# Neural-network predictions for real and hypothetical materials

Q: What does ML-r2SCAN give for Zn₂P₂S₆ [C2/m]?
A: The low-frequency dielectric constant is 13.3.

Q: What does ML-r2SCAN give for In₈RhLa₂ [P4/mmm]?
A: The bulk modulus K is 64 GPa.

Q: What does ML-r2SCAN+rVV10 with HSE06 band edges give for a C atom occupying a P lattice site (C_P) in SrPTe₃ [P2₁/c] (remark: further charges may be stable)?
A: The (0/−) acceptor level above the valence band is 0.39 eV.

Q: What does ML-r2SCAN+rVV10 with HSE06 band edges give for a cubic SiC₂N₄(100)/orthorhombic InGaN₂(010) [wurtzite (10-10)] heterostructure?
A: The VBO (SiC₂N₄ − InGaN₂) is -0.80 eV.

Task: estimate the ML-r2SCAN on a learned potential's paths result for Pt migration by the vacancy mechanism in FePdPt2 [P4/mmm] (path: the easiest).
Answer: diffusion energy barrier 1.61 eV

Task: estimate the ML-r2SCAN result for Pt₇Ag₁₄Zn₁₈Ca₅ [P4/mbm].
Answer: formation energy per atom -0.37 eV per atom

Task: estimate the ML-r2SCAN+rVV10 result for the (310) face of Sn₃Co₆V₄Ti₂Se₃ [C222₁] (from the bulk band edges).
Answer: IP 4.57 eV

Q: What does ML-r2SCAN+rVV10 with HSE06 band edges give for Fd-3m PrPt2(100) on R-3m CsBiTe2(0001) (remark: this method failed a lab check; 4f levels left out)?
A: The Schottky barrier height for electrons is -0.26 eV.